Approximate values from a learned model for known or invented materials.

ML-r²SCAN gives amorphous Ba61Fe20Hf19 oxide (remark: a learned potential made the glass) a total dielectric constant (electronic + ionic) of 15.3.

ML-r²SCAN gives a-Te33Ge31Sb23S13 (remark: a learned potential made the glass) a total dielectric constant (electronic + ionic) of 34.0.

ML-r²SCAN predicts that a-SiO2-TiO2-P2O5 (molar ratio 82.1:12.6:5.3) (remark: a learned potential made the glass) has a total dielectric constant (electronic + ionic) of 4.51.

ML-r²SCAN gives amorphous As41Sb26Se33 (remark: a learned potential made the glass) a total dielectric constant (electronic + ionic) of 21.9.

ML-r²SCAN gives a-ZrO2-Ta2O5 (molar ratio 79.5:20.5) (remark: a learned potential made the glass) a total dielectric constant (electronic + ionic) of 22.4.

ML-r²SCAN gives a-TeO2-La2O3-Al2O3-PbO (molar ratio 53.9:20.4:11.2:14.5) (remark: a learned potential made the glass) a total dielectric constant (electronic + ionic) of 17.1.

ML-r²SCAN gives a-Si0.62Mg0.38O1.26N0.24 (remark: a learned potential made the glass) a total dielectric constant (electronic + ionic) of 7.08.

ML-r²SCAN gives amorphous Ta57N43 oxide (remark: a learned potential made the glass) a total dielectric constant (electronic + ionic) of 17.3.

ML-r²SCAN predicts that amorphous Sn71Al18Cu11 oxide (remark: a learned potential made the glass) has a total dielectric constant (electronic + ionic) of 13.9.

ML-r²SCAN predicts that a-SnO2-GeO2-In2O3 (molar ratio 81.7:13.6:4.7) (remark: a learned potential made the glass) has a total dielectric constant (electronic + ionic) of 14.2.

ML-r²SCAN gives amorphous As39Ga15S22Se24 (remark: a learned potential made the glass) a total dielectric constant (electronic + ionic) of 12.7.

ML-r²SCAN predicts that a-La2O3-SiO2-Al2O3-B2O3 (molar ratio 22.2:41.3:19.8:16.7) (remark: a learned potential made the glass) has a total dielectric constant (electronic + ionic) of 10.4.

ML-r²SCAN gives a-Se70Ge21W5As4 (remark: a learned potential made the glass) a total dielectric constant (electronic + ionic) of 8.3.

ML-r²SCAN gives amorphous Nb43Cu42La8Ni7 oxide (remark: a learned potential made the glass) a total dielectric constant (electronic + ionic) of 20.7.

ML-r²SCAN predicts that a-HfO2-Y2O3-PbO-MgO (molar ratio 60.2:20.5:16.9:2.4) (remark: a learned potential made the glass) has a total dielectric constant (electronic + ionic) of 20.3.

ML-r²SCAN predicts that amorphous Al60Si28Ti9Ca3 oxide (remark: a learned potential made the glass) has a total dielectric constant (electronic + ionic) of 7.8.

ML-r²SCAN gives amorphous Ga53Hf33Se14 oxide (remark: a learned potential made the glass) a total dielectric constant (electronic + ionic) of 13.4.

ML-r²SCAN predicts that a-Se65As24Ge11 (remark: a learned potential made the glass) has a total dielectric constant (electronic + ionic) of 9.4.

ML-r²SCAN predicts that a-Te61Sb20Co14Ti5 (remark: a learned potential made the glass) has a total dielectric constant (electronic + ionic) of 33.2.

ML-r²SCAN predicts that a-Se54As35Ti11 (remark: a learned potential made the glass) has a total dielectric constant (electronic + ionic) of 13.3.

ML-r²SCAN predicts that a-HfO2-In2O3-TiO2 (molar ratio 72.7:21.2:6.1) (remark: a learned potential made the glass) has a total dielectric constant (electronic + ionic) of 18.6.

ML-r²SCAN predicts that a-HfO2-Al2O3-ZrO2 (molar ratio 85.6:7:7.5) (remark: a learned potential made the glass) has a total dielectric constant (electronic + ionic) of 18.4.

ML-r²SCAN predicts that a-Si0.63C0.07N0.22H0.08 (ρ = 2.788 g/cm³) (remark: a learned potential made the glass) has a total dielectric constant (electronic + ionic) of 15.2.

ML-r²SCAN predicts that a-Mg0.59Si0.41O0.7N0.47 (remark: a learned potential made the glass) has a total dielectric constant (electronic + ionic) of 9.4.

ML-r²SCAN gives a-Al0.72Si0.2Ge0.08O0.91N0.49 (remark: a learned potential made the glass) a total dielectric constant (electronic + ionic) of 8.9.

ML-r²SCAN gives amorphous Hf71Nb17Si12 oxide (remark: a learned potential made the glass) a total dielectric constant (electronic + ionic) of 17.2.

ML-r²SCAN predicts that a-Al2O3-Bi2O3-Sc2O3 (molar ratio 57:22:21) (remark: a learned potential made the glass) has a total dielectric constant (electronic + ionic) of 14.6.

ML-r²SCAN gives a-Se69Sb21Fe10 (remark: a learned potential made the glass) a total dielectric constant (electronic + ionic) of 19.7.

ML-r²SCAN predicts that amorphous Zr43Si29Ni28 oxide (remark: a learned potential made the glass) has a total dielectric constant (electronic + ionic) of 13.3.

ML-r²SCAN predicts that amorphous As60Hf21In13Fe6 oxide (remark: a learned potential made the glass) has a total dielectric constant (electronic + ionic) of 10.5.

ML-r²SCAN predicts that a-Al2O3-HfO2-In2O3-SnO2 (molar ratio 69:15.9:8:7.1) (remark: a learned potential made the glass) has a total dielectric constant (electronic + ionic) of 10.5.

ML-r²SCAN predicts that a-W44S31La25 (remark: a learned potential made the glass) has a total dielectric constant (electronic + ionic) of 19.9.